Rough figures, taken from calculations and perturbed at random

1. bixbyite Y2O3, Al on Y's site next to interstitial O: approximate HSE06 equilibrium binding energy at the conduction band's bottom -0.28 eV
2. 4H-SiC (P63mc), vacancy on the C sublattice as a nearest neighbour of P substituting for Si: approximate HSE06 binding energy (positive if they attract) (P_Si(+1) + v_C(+1) → P_Si–v_C(+2)) 0.25 eV
3. m-HfO2, nearest-neighbour configuration of Sn at a site normally held by Hf and Ca substituting for Hf: approximate HSE06 (remark: the host may rearrange around Ca_Hf–Sn_Hf(0); the host may rearrange around Ca_Hf(0)) binding energy in the neutral charge state -0.12 eV
4. Hf0.5Zr0.5O2 in hafnia's polar orthorhombic form, with Hf and Zr in alternate (001) planes, La on Zr's site next to W on Hf's site: approximate HSE06 depth of the +2/+1 level below the CBM 5.08 eV
5. beta-Ga2O3 (C2/m), single F atom replacing O directly beside N occupying one O site: approximate HSE06 E(+1/0) − E_VBM 2.02 eV
6. α-Al2O3, single Y atom replacing Al as a nearest neighbour of the O vacancy: approximate HSE06 charge-neutral pair binding energy 1.24 eV
7. rock-salt MgO, Ti atom occupying a Mg site paired with a H atom at an interstitial site: approximate HSE06 CBM-referenced depth of ε(0/-1) 0.72 eV
8. bulk 2H-MoS2, Si in interstitial configuration in charge state 0: approximate r2SCAN rate-limiting migration barrier (within the (0 0 1) plane) 0.86 eV
9. alpha-quartz SiO2 (P3221), nearest-neighbor pair of nitrogen substituting for oxygen and carbon in place of one oxygen atom: approximate HSE06 binding energy with pair and constituents neutral 2.49 eV
10. SrTiO3, Au_i, q = +1, tetragonal: approximate r2SCAN kinetic barrier to long-range diffusion (in all three dimensions) 1.69 eV
11. SnO, Ta(i), q = +3, tetragonal: approximate HSE06 (remark: r2SCAN's barrier changed by +0.70 eV from the smaller supercell to the larger, so it may not be converged in the cell's size) hopping barrier for long-range diffusion (within the (0 0 1) plane) 2.45 eV
12. β-Si3N4, vacant N site immediately neighbouring B at a site normally held by Si: approximate HSE06 (remark: B_Si–v_N(-4) can rearrange into a lower defect; the host may rearrange around B_Si–v_N(-4); B_Si–v_N(-4) may not be converged) complex binding energy with E_F at the conduction band's bottom -1.67 eV
13. GaSb, mobile interstitial Mg, q = +2, zinc-blende: approximate HSE06 migration barrier (in all three dimensions) 0.74 eV
14. C (Fd-3m), S on the C sublattice adjacent to a single Sn atom replacing C: approximate HSE06 (remark: S_C–Sn_C(-2) has rearranged away from the named sites; the host may rearrange around S_C–Sn_C(-2); S_C–Sn_C(-2) may not be converged) binding energy of the -2 complex 1.73 eV
15. GaP (F-43m), diffusing La interstitials [+3], zinc-blende: approximate HSE06 long-range migration barrier (in all three dimensions) 1.29 eV
16. zinc-blende ZnTe, H_i defect immediately neighbouring substitutional N on the Te site: approximate HSE06 (remark: the host may rearrange around N_Te–H_i(-2)) binding energy of the pair in charge state -2 0.37 eV
17. hexagonal La2O3, Hf-on-La substitution directly beside an interstitial O atom: approximate HSE06 ε(+2/+1) referenced to the valence band edge 0.47 eV
18. bixbyite In2O3, single F interstitial as a nearest neighbour of an extra F atom between lattice sites: approximate HSE06 (remark: F_i–F_i(0) can rearrange into a lower defect; F_i–F_i can rearrange into a lower defect) 0/-1 level, VBM-referenced 0.87 eV
19. wurtzite AlN, B on Al's site next to interstitial N: approximate HSE06 binding energy for all-neutral constituents 1.46 eV
20. bulk hexagonal BN, Ru interstitial carrying total charge +1, unpaired electrons: 1: approximate HSE06 (remark: If the spin changes on the way, to 3 unpaired electrons, the barrier in r2SCAN could be as low as 1.15 eV; If the spin changes on the way, to 3 unpaired electrons, the barrier in HSE06 could be as low as 1.23 eV) kinetic barrier to long-range diffusion (within the (0 0 1) plane) 1.91 eV
21. α-GaN, cadmium in place of one gallium atom paired with a vacancy on the gallium site: approximate HSE06 (remark: Cd_Ga–v_Ga(-4) may not be converged; Cd_Ga–v_Ga can rearrange into a lower defect) location of ε(-3/-4) above the valence band edge 3.01 eV
22. zircon-type HfSiO4, P replacing a Si atom paired with a Si_Hf substitution: approximate HSE06 (remark: P_Si–Si_Hf(-4) may not be converged; the host may rearrange around P_Si–Si_Hf(-4)) -1/-4 thermodynamic level (from VBM) 5.49 eV
23. WSe2, Co on interstitial sites in charge state +1, bulk 2H, unpaired electrons: 2: approximate r2SCAN energy barrier for diffusion (excluding formation) (within the (0 0 1) plane) 0.34 eV
24. wurtzite ZnO, nearest-neighbour pair of In substituting for Zn and In on the Zn sublattice: approximate HSE06 binding energy with the Fermi level at the conduction band's bottom -1 eV